Surrogate-model predictions

Crystal, Functional, Work of interfacial separation [J m⁻²]
nickel(111)/magnesium(0001) junction, ML-predicted r2SCAN+rVV10, 2.98
Ti5Si4(001)/molybdenum monoboride (001) junction, ML-predicted r2SCAN+rVV10, 3.88
I4/mcm CuAl2(101) on Fm-3m Pt(100), ML-predicted r2SCAN+rVV10, 4.9
arsenic telluride (001)/silver zinc tin sulfide (001) junction, ML-predicted r2SCAN+rVV10, 0.48
V3Sn(100)/molybdenum monoboride (001) junction, ML-predicted r2SCAN+rVV10, 4.08
P4/mbm Hf3Si2(111) on Im-3m W(111), ML-predicted r2SCAN+rVV10, 4.8
VFeSb(110)/InGaP2(112) [zincblende (110)] junction, ML-predicted r2SCAN+rVV10, 2.53
copper aluminum ditelluride (001)/RbNdO2(0001) junction, ML-predicted r2SCAN+rVV10, 0.48